Estimates, from a fitted model

For each compound: ML-estimated polycrystalline bulk modulus [GPa]; ML-estimated formation enthalpy [eV/atom]; ML-estimated thermal conductivity k [W/mK]; ML-estimated linear thermal expansion coefficient [×10⁻⁶ K⁻¹]; ML-estimated Debye temperature [K]
Zn₀.₈₉Fe₀.₁₁Se = 61, -0.80, 3.93, 8.5, 260
Nb4Re2S8 = 109, -1.1, 4.10, 9.3, 330
Ba₄I₅.₉Cl₀.₁O = 22.6, -2.3, 0.61, 30.3, 130
Ge₀.₁₇TePb₀.₈₃ = 39.3, -0.32, 1.23, 20.8, 170
Te2Au0.1Pd0.9 = 63, -0.29, 15.4, 13.7, 210
Pd₃O₄ = 174, -0.51, 13.2, 8.3, 350
Sm₂Ga₂TeO₈ = 109, -2.6, 1.62, 9.0, 380
Yb₀.₇₄Ge₀.₂₆Te = 46.5, -1.3, 0.94, 15.6, 170